Estimated by a model fitted to DFT

ML-estimated r²SCAN+rVV10 predicts that the rhombohedral ZnTiO3 (0001)/rhombohedral InF3 (0001) interface has a W_sep of 0.97 J/m^2.